Machine-learning estimates, not calculations

crystal  method  remark  work of separation W_sep [J/m²]
CaAl4O7(100)/Pb2O3(10-1) stack  ML-predicted r2SCAN+rVV10  -  1.38
TmIn3(110)/SrTa2O6(100) stack  ML-predicted r2SCAN+rVV10  this method failed a lab check: work of separation  1.22
Cu(100)/CaGeN2(001) stack  ML-predicted r2SCAN+rVV10  this method failed a lab check: work of separation  1.9
CuNbO3(110)/BaZnOS(110) stack  ML-predicted r2SCAN+rVV10  -  1.77